Estimated by a model fitted to DFT

ML-estimated HSE06 gives a pair made of F at the N position and Na at the B position in c-BN (remark: shallow levels aren't counted) a charge-state transition level (0/-1) under the CBM of 1.37 eV. estimated HSE06 gives a pair made of As at the Zn position and a native O interstitial in ZnGaInO₄ [P2/m, monoclinic] (long-range-ordered alloy) (remark: shallow levels aren't counted) a donor ionization energy (+1/0) of 0.35 eV. ML-HSE06 gives a pair made of Be at the Si position and vanadium at the Si position in 4H-SiC (remark: shallow levels aren't counted) a charge-state transition level (-1/-2) under the CBM of 1.18 eV. ML-HSE06 predicts that a pair made of an Al substitutional and interstitial K in diamond (C) (remark: shallow levels aren't counted) has a donor ionization energy (+1/0) of 4.82 eV. ML-HSE06 gives a pair made of Ca at the Si position and interstitial F in low quartz (SiO₂) (remark: shallow levels aren't counted) a charge-state transition level (+2/+1) under the CBM of 7.51 eV. ML-estimated HSE06 predicts that a pair made of P at the O position and an Al monovacancy in theta-Al₂O₃ (remark: shallow levels aren't counted) has a charge-state transition level (+3/+2) under the CBM of 5.13 eV. surrogate HSE06 gives La on Si's site next to a vacancy of N in beta-Si3N4 [P63/m] (remark: shallow levels aren't counted) a charge-state transition level (-1/-2) under the CBM of 1.82 eV. ML-HSE06 predicts that a pair made of W at the Ga position and Zn at the Ga position in beta-Ga₂O₃ (remark: shallow levels aren't counted) has a charge-state transition level (0/-1) under the CBM of 0.21 eV. ML-estimated HSE06 gives Mo on Hf's site next to Zr on Hf's site in monoclinic HfO2 [P21/c] (remark: shallow levels aren't counted) a charge-state transition level (0/-1) under the CBM of 1.11 eV. ML-HSE06 gives a pair made of Ba at the Y position and Hf at the Y position in cubic Y₂O₃ [Ia3̄, cubic] (remark: shallow levels aren't counted) a charge-state transition level (+2/+1) under the CBM of 5.35 eV. ML-HSE06 gives Cu on Ga's site next to interstitial C in zinc-blende GaAs [F-43m] (remark: shallow levels aren't counted) a charge-state transition level (-1/-2) under the CBM of 0.39 eV. ML-HSE06 gives a pair made of Ba at the Hf position and Hf on the Si site in hafnon (HfSiO₄) (remark: shallow levels aren't counted) a donor ionization energy (+1/0) of 6.7 eV. estimated HSE06 predicts that a pair made of Ga at the O position and Sn at the Cu position in Cu₂O [Pn3̄m, cubic] (remark: shallow levels aren't counted) has a charge-state transition level (+2/0) under the CBM of 1.4 eV. ML-predicted HSE06 predicts that a pair made of Al at the Zr position and Sr at the Hf position in ZrHfO₄ [Pc, monoclinic] (long-range-ordered alloy) (remark: shallow levels aren't counted) has a charge-state transition level (-1/-3) under the CBM of 3.76 eV. ML-estimated HSE06 predicts that a pair made of Ge at the Ga position and Na at the Ga position in wurtzite GaN (remark: shallow levels aren't counted) has a charge-state transition level (0/-1) under the CBM of 2.44 eV. surrogate HSE06 gives Ba on Zr's site next to Na on Zr's site in monoclinic ZrO2 [P21/c] (remark: shallow levels aren't counted) a charge-state transition level (0/-1) under the CBM of 4.37 eV.